compound & method & remark & threshold shift [V] \\
\hline
a-SiO2/(W,Ca)Ox/a-HfO2 (W:Ca = 50:50 in the interlayer) & ML-r2SCAN & a learned potential made the glass; this method failed a lab check; the HfO2 is largely crystalline & -0.499 \\
a-SiO2/(Be,Sm)Ox/a-HfO2 (Be:Sm = 75:25 in the interlayer) & ML-r2SCAN & a learned potential made the glass; this method failed a lab check; the HfO2 is largely crystalline & -0.114 \\
a-SiO2/(V,Ca)Ox/a-HfO2 (V:Ca = 50:50 in the interlayer) & ML-r2SCAN & a learned potential made the glass; this method failed a lab check; the HfO2 is largely crystalline & -0.470 \\
a-SiO2/(Ca,Ba)Ox/a-HfO2 (Ca:Ba = 75:25 in the interlayer) & ML-r2SCAN & a learned potential made the glass; this method failed a lab check; the HfO2 is largely crystalline & -1.045 \\
a-SiO2/(Al,Ti)Ox/a-HfO2 (Al:Ti = 75:25 in the interlayer) & ML-r2SCAN & a learned potential made the glass; this method failed a lab check; the HfO2 is largely crystalline & 0.170 \\
stack with U oxide between amorphous SiO2 and amorphous HfO2 at a coverage of 10.9×10¹⁴ cations/cm² & ML-r2SCAN & a learned potential made the glass; this method failed a lab check; the HfO2 is largely crystalline & -0.257 \\
a-SiO2/(Sc,Tb)Ox/a-HfO2 (Sc:Tb = 75:25 in the interlayer) & ML-r2SCAN & a learned potential made the glass; this method failed a lab check; the HfO2 is largely crystalline & -0.199 \\
a-SiO2/(Al,Rb)Ox/a-HfO2 (Al:Rb = 50:50 in the interlayer) & ML-r2SCAN & a learned potential made the glass; this method failed a lab check; the HfO2 is largely crystalline & -1.023 \\
stack with Zr oxide between amorphous SiO2 and amorphous HfO2 at a coverage of 3.6×10¹⁴ cations/cm² & ML-r2SCAN & a learned potential made the glass; this method failed a lab check; the HfO2 is largely crystalline & -0.091 \\
amorphous SiO2/HfO2 with an oxide layer of 75% In and 25% Ag & ML-r2SCAN & a learned potential made the glass; this method failed a lab check; the HfO2 is largely crystalline & -0.479 \\
a-SiO2/(C,Lu)Ox/a-HfO2 (C:Lu = 50:50 in the interlayer) & ML-r2SCAN & a learned potential made the glass; this method failed a lab check; the HfO2 is largely crystalline & -0.326 \\
a-SiO2/(Ra,Mo)Ox/a-HfO2 (Ra:Mo = 75:25 in the interlayer) & ML-r2SCAN & a learned potential made the glass; this method failed a lab check; the HfO2 is largely crystalline & -1.029 \\
a-SiO2/(Lu,Ga)Ox/a-HfO2 (Lu:Ga = 75:25 in the interlayer) & ML-r2SCAN & a learned potential made the glass; this method failed a lab check; the HfO2 is largely crystalline & -0.171 \\
a-SiO2/(Mo,Al)Ox/a-HfO2 (Mo:Al = 75:25 in the interlayer) & ML-r2SCAN & a learned potential made the glass; this method failed a lab check; the HfO2 is largely crystalline & -0.076 \\
a-SiO2/(La,Hg)Ox/a-HfO2 (La:Hg = 75:25 in the interlayer) & ML-r2SCAN & a learned potential made the glass; this method failed a lab check; the HfO2 is largely crystalline & -0.783 \\
a-SiO2/(P,Na)Ox/a-HfO2 (P:Na = 75:25 in the interlayer) & ML-r2SCAN & a learned potential made the glass; this method failed a lab check; the HfO2 is largely crystalline & -0.829 \\
amorphous SiO2/HfO2 with an oxide layer of 75% B and 25% Mg & ML-r2SCAN & a learned potential made the glass; this method failed a lab check; the HfO2 is largely crystalline & -0.269 \\
a-SiO2/(Ga,Sc)Ox/a-HfO2 (Ga:Sc = 50:50 in the interlayer) & ML-r2SCAN & a learned potential made the glass; this method failed a lab check; the HfO2 is largely crystalline & -0.034 \\
amorphous SiO2/HfO2 with an oxide layer of 50% Ta and 50% Zr, at 3.6×10¹⁴ cations/cm² & ML-r2SCAN & a learned potential made the glass; this method failed a lab check; the HfO2 is largely crystalline & -0.115 \\
a-SiO2/(Ho,Zr)Ox/a-HfO2 (Ho:Zr = 75:25 in the interlayer) & ML-r2SCAN & a learned potential made the glass; this method failed a lab check; the HfO2 is largely crystalline & -0.278 \\
amorphous SiO2/HfO2 with an oxide layer of 75% Y and 25% Sm & ML-r2SCAN & a learned potential made the glass; this method failed a lab check; the HfO2 is largely crystalline & -0.420 \\
a-SiO2/(Ho,Li)Ox/a-HfO2 (Ho:Li = 75:25 in the interlayer) & ML-r2SCAN & a learned potential made the glass; this method failed a lab check; the HfO2 is largely crystalline & -0.540 \\
a-SiO2/(Gd,Sm)Ox/a-HfO2 (Gd:Sm = 50:50 in the interlayer) & ML-r2SCAN & a learned potential made the glass; this method failed a lab check; the HfO2 is largely crystalline & -0.475 \\
a-SiO2/(Ac,Sn)Ox/a-HfO2 (Ac:Sn = 50:50 in the interlayer) & ML-r2SCAN & a learned potential made the glass; this method failed a lab check; the HfO2 is largely crystalline & -0.401 \\